ML estimates for known or invented materials (not first-principles results):

Q: What does ML-r²SCAN give for a film of TaV2 on AlGaSb2(110)?
A: The interfacial energy per unit area (γ_int) is 0.58 J m⁻².